# Approximate values from a learned model for materials that may not exist

Q: What does ML-r2SCAN give for CaLi8Sr3O8 (R-3m)?
A: The mean electron effective mass is 0.78 m_e.

Task: estimate the ML-r2SCAN result for PbZnO3 (R3c).
Answer: mean electron effective mass 0.175 m_e

Task: estimate the ML-r2SCAN result for K2PF8 (C2/m).
Answer: mean electron effective mass 17.0 m_e

Task: estimate the ML-r2SCAN result for Bi3S5O14F (P21).
Answer: mean electron effective mass 3.0 m_e

Task: estimate the ML-r2SCAN+rVV10 result for NH4BaF3 (P21/c).
Answer: mean electron effective mass 0.52 m_e

Q: What does ML-r2SCAN give for C16H15N3O6 (P1)?
A: The mean electron effective mass is 9.5 m_e.

Q: What does ML-r2SCAN+U give for CaNi2O4 (P2/c)?
A: The mean electron effective mass is 2.13 m_e.

Task: estimate the ML-r2SCAN+U result for Tl4CaMn3F12 (Im-3m).
Answer: mean electron effective mass 0.49 m_e

Task: estimate the ML-r2SCAN result for Al2CaKF9 (C2221).
Answer: mean electron effective mass 0.59 m_e

Task: estimate the ML-r2SCAN+rVV10 result for C17H14AuClN2 (P-1).
Answer: mean electron effective mass 5.2 m_e

Task: estimate the ML-r2SCAN result for Sn3Ti4CaO12 (P-1).
Answer: mean electron effective mass 2.12 m_e

Q: What does ML-r2SCAN+rVV10 give for Mg3SbAs (C2/m)?
A: The mean electron effective mass is 0.32 m_e.

Task: estimate the ML-r2SCAN result for NaYGeS4 (P21).
Answer: mean electron effective mass 1.22 m_e

Task: estimate the ML-r2SCAN+U result for CuBaP2O7 (P-1).
Answer: mean electron effective mass 30 m_e

Q: What does ML-r2SCAN give for Fe16Hf8Si7Ge (C2221)?
A: The mean electron effective mass is 2.8 m_e.

Task: estimate the ML-r2SCAN+rVV10 result for Cu3K2S2F (R-3m).
Answer: mean electron effective mass 0.47 m_e